Surrogate-model predictions

[surrogate r²SCAN] rutile titanium(IV) oxide, v_Ti-mediated Lu_Ti diffusion, q = -5: migration barrier = 2.13 eV
[ML-predicted HSE] o-hafnium(IV) oxide [Pca2_1, orthorhombic], lutetium incorporated on the hafnium sublattice next to an interstitial chromium atom: binding energy for (Lu_Hf–Cr_i)^{•} formed from Lu_Hf′ + Cr_i^{••} (positive means attraction) = 0.57 eV
[estimated HSE] alpha-Al2O3 [R-3c], C on Al's site next to Sr on Al's site (remark: shallow levels aren't counted): (+/0) charge transition level above the VBM = 1.23 eV
[ML-HSE] HfZrO4 [Pc], La on Hf's site next to interstitial C, an ordered alloy: binding energy for neutral pair from neutral constituents (positive means attraction) = 2.96 eV
[ML-estimated HSE] zincblende Si0.5Ge0.5 [F-43m, cubic], nitrogen incorporated on the silicon sublattice next to antimony incorporated on the silicon sublattice, an ordered alloy (remark: shallow levels aren't counted): (2+/+) charge transition level above the VBM = 0.07 eV
[ML-HSE] ZnO (zinc monoxide), bromine incorporated on the oxygen sublattice next to tin incorporated on the zinc sublattice: binding energy for (Br_O–Sn_Zn)^{•} formed from Br_O^{•} + Sn_Zn^{•} + e⁻ (positive means attraction) = -0.4 eV
[ML-estimated HSE] 4H-SiC [P63mc], Sb on Si's site next to interstitial Cr: binding energy for (Sb_Si–Cr_i)^{×} formed from Sb_Si^{•} + Cr_i′ (positive means attraction) = 0.69 eV
[ML-HSE] monoclinic zirconium(IV) oxide, manganese incorporated on the zirconium sublattice next to an interstitial lithium atom: binding energy for (Mn_Zr–Li_i)^{••} formed from Mn_Zr^{•} + Li_i^{•} (positive means attraction) = 0.13 eV
[ML-HSE] ceria (CeO2) [Fm-3m], C on O's site next to interstitial O: binding energy for (C_O–O_i)^{••} formed from C_O^{••} + O_i^{×} (positive means attraction) = 2.71 eV
[estimated HSE] cubic Sc2O3 [Ia-3], Ti on Sc's site next to a vacancy of O (remark: shallow levels aren't counted): (2+/+) charge transition level above the VBM = 3.62 eV
[surrogate HSE] C (carbon) [Fd-3m, cubic], substitutional gallium impurity next to the carbon self-interstitial (remark: shallow levels aren't counted): (+/0) charge transition level above the VBM = 1.58 eV
[ML-estimated HSE] quartz (silicon(IV) oxide) [P3_221, trigonal], niobium incorporated on the silicon sublattice next to a missing oxygen atom: binding energy for E_F at the CBM (positive means attraction) = 1.11 eV
[ML-predicted HSE] tungstenite (tungsten(IV) sulfide) [P6_3/mmc, hexagonal], selenium incorporated on the sulfur sublattice next to zinc incorporated on the tungsten sublattice (remark: shallow levels aren't counted): (0/-) charge transition level below the CBM = 1.17 eV
[ML-estimated HSE] CuAu-I ordered InGaAs2 [P-4m2], Li on In's site next to interstitial C, an ordered alloy: binding energy for neutral pair from neutral constituents (positive means attraction) = 2.46 eV
[ML-estimated HSE] hafnon (hafnium(IV) silicate), carbon incorporated on the oxygen sublattice next to an interstitial chlorine atom (remark: shallow levels aren't counted): (6+/5+) charge transition level below the CBM = 6.8 eV
[ML-HSE] romarchite (tin(II) oxide), gallium incorporated on the tin sublattice next to an interstitial chlorine atom (remark: shallow levels aren't counted): (+/0) charge transition level below the CBM = 0.59 eV
[ML-HSE] GaN (gallium mononitride), arsenic incorporated on the nitrogen sublattice next to an interstitial chromium atom (remark: shallow levels aren't counted): (3+/2+) charge transition level above the VBM = 0.67 eV
[ML-HSE] hexagonal La2O3 [P-3m1], Be on La's site next to Mg on La's site: binding energy for neutral pair from neutral constituents (positive means attraction) = 0.77 eV
[estimated HSE] Si (elemental silicon), substitutional selenium impurity next to an interstitial lithium atom: binding energy for E_F at the VBM (positive means attraction) = -0.77 eV
[surrogate HSE] InP (indium monophosphide), gallium incorporated on the phosphorus sublattice next to an interstitial hydrogen atom: binding energy for (Ga_P–H_i)′ formed from Ga_P′′ + H_i^{•} (positive means attraction) = 1.37 eV
[ML-estimated HSE] rutile SnO2 [P42/mnm], F on O's site next to Mo on Sn's site: binding energy for (F_O–Mo_Sn)^{•••} formed from F_O^{•} + Mo_Sn^{••} (positive means attraction) = -0.81 eV
[estimated HSE] CdTe (cadmium(II) telluride), bromine incorporated on the tellurium sublattice next to fluorine incorporated on the tellurium sublattice: binding energy for neutral pair from neutral constituents (positive means attraction) = 0.69 eV
[ML-HSE] cubic boron nitride, gallium incorporated on the boron sublattice next to scandium incorporated on the boron sublattice (remark: shallow levels aren't counted): (+/0) charge transition level above the VBM = 0.09 eV
[ML-predicted HSE] β-Ga2O3 [C2/m], Mo on Ga's site next to N on O's site (remark: shallow levels aren't counted): (0/-) charge transition level above the VBM = 3.9 eV